Learned estimates of DFT results for possibly hypothetical materials (not first-principles results)

With ML-r2SCAN with HSE06 band edges, we obtain for the interface between LaS and Ge(110) (remark: this method failed a lab check) a Schottky barrier to the valence band of -0.07 eV.
Calculations on Ta on 4H-SiC(000-1) with ML-r2SCAN with HSE06 band edges (remark: this method failed a lab check) yield a Schottky barrier to the valence band of 2.31 eV.
With ML-r2SCAN with HSE06 band edges, we obtain for RhPb on 6H-SiC(0001) (remark: this method failed a lab check) a Schottky barrier to the valence band of 1.82 eV.
Calculations on the interface between ScIr and Si(100) with ML-r2SCAN with HSE06 band edges (remark: this method failed a lab check) yield a Schottky barrier to the valence band of 0.86 eV.
Calculations on YB2 on Si(110) with ML-r2SCAN with HSE06 band edges (remark: this method failed a lab check) yield a Schottky barrier to the valence band of 0.61 eV.
Calculations on the interface between ScNiSi and GaAs(100) with ML-r2SCAN with HSE06 band edges (remark: this method failed a lab check) yield a Schottky barrier to the valence band of 0.76 eV.
Calculations on the interface between YPt₃ and BP(001) with ML-r2SCAN with HSE06 band edges (remark: this method failed a lab check) yield a Schottky barrier to the valence band of 0.80 eV.
Calculations on LaRh2 on GaN(10-10) with ML-r2SCAN with HSE06 band edges (remark: this method failed a lab check) yield a Schottky barrier to the valence band of 1.87 eV.
Calculations on the interface between FeSn and Si(111), with segregated Se with ML-r2SCAN with HSE06 band edges (remark: this method failed a lab check) yield a Schottky barrier to the valence band of 0.75 eV.
Calculations on the interface between GdB₆ and GaAs(100) with ML-r2SCAN with HSE06 band edges (remark: this method failed a lab check; 4f levels left out) yield a Schottky barrier to the valence band of 0.79 eV.
Calculations on the interface between AuSn and AlGaN₂(0001̄) with ML-r2SCAN with HSE06 band edges (remark: this method failed a lab check) yield a Schottky barrier to the valence band of 1.76 eV.
With ML-r2SCAN with HSE06 band edges, we obtain for the interface between Rh₂Sb and CdSe(0001) (remark: this method failed a lab check) a Schottky barrier to the valence band of 1.43 eV.
Calculations on the interface between VPd₃ and AlGaN₂(0001) with ML-r2SCAN with HSE06 band edges (remark: this method failed a lab check) yield a Schottky barrier to the valence band of 2.31 eV.
Calculations on the interface between YCu₂ and GaAs(100) with ML-r2SCAN with HSE06 band edges (remark: this method failed a lab check) yield a Schottky barrier to the valence band of 0.95 eV.
Calculations on the interface between ZrPt₃ and GaN(101̄0) with ML-r2SCAN with HSE06 band edges (remark: this method failed a lab check) yield a Schottky barrier to the valence band of 2.05 eV.
Calculations on the interface between AgZn and AlN(0001) with ML-r2SCAN with HSE06 band edges (remark: this method failed a lab check) yield a Schottky barrier to the valence band of 3.40 eV.